Properties predicted by machine learning for materials that may not exist (not simulated directly)

[ML-r²SCAN+rVV10] amorphous tantalum yttrium oxide (Ta₀.₆₁Y₀.₃₉O₂.₁₁) (remark: a learned potential made the glass): per-atom formation energy = -3.37 eV/atom
[ML-r²SCAN+rVV10 with HSE06 band edges] P-3m1 Rb2PtC2(10-10) on P-1 Mg2V2O7(001): Ev(film) - Ev(substrate) = 3.96 eV
[ML-r²SCAN+rVV10 with HSE06 band edges] I4₁/amd hafnium silicate (100) on R-3m Ba₃As₂O₈(01-15): Ev(film) - Ev(substrate) = -0.14 eV
[ML-r²SCAN+U] triclinic Cu₃Mo₇O₂₄ [#2]: predicted band gap = 1.86 eV
[ML-r²SCAN with HSE06 band edges] monoclinic BaLuYTiO₆ [#7], Nb substituting for Lu, defect formation energy minimized over growth conditions (remark: further charges may be stable): defect formation energy E^f for a mid-gap Fermi level = -1.78 eV
[ML-r²SCAN] cubic K₆BaBr₈ [#225], (100)-oriented surface: surface energy σ = 0.14 J/m^2
[ML-r²SCAN+rVV10 with HSE06 band edges] Cu2CdSiTe4 [I-42m], Ni on Cu's site, in the growth that favours it most (remark: further charges may be stable): defect formation energy E^f for a mid-gap Fermi level = 1.27 eV
[ML-r²SCAN] orthorhombic PrIrGa [#62]: bulk modulus = 116 GPa
[ML-r²SCAN+rVV10] a-Se-Te-Ga (21 at.% Te and 10 at.% Ga, balance Se) (remark: a learned potential made the glass): gravimetric density = 4.73 g/cm3
[an ML model of a learned potential] amorphous silicon strontium oxide (Si₀.₆₈Sr₀.₃₂O₁.₆₈): specific mass = 3.03 g/cm3
[ML-HSE] Au3Co(CN)6 [P-31m], (0001) surface, from the bulk band edges: VBM depth below vacuum = 7.39 eV
[an ML model of the study of a defect (r²SCAN, against HSE06's band edges, with one trapped carrier's self-interaction removed)] monoclinic AgInSi₂O₆ [#15], Al substituting for Si (remark: further charges may be stable): E_f(defect) at EF = (EV + EC)/2 for the most favorable chemical potentials = 0.49 eV
[ML-r²SCAN] W in Al at 550 K: free energy of grain boundary segregation = -0.36 eV
[ML-r²SCAN] Sr2Ca2Zn8Cu8Ge7 [Fmmm]: heat of formation = -0.28 eV/atom
[ML-r²SCAN] BaSm4Cu5O12 [P63mc]: effective mass of holes = 5.5 m_0
[ML-HSE06 + spin-orbit coupling] In0.1875Ga0.8125As0.8125Sb0.1875/In0.375Ga0.625P on InP(001) (remark: this method failed a lab check): Ec(second layer) - Ec(first layer) = 0.37 eV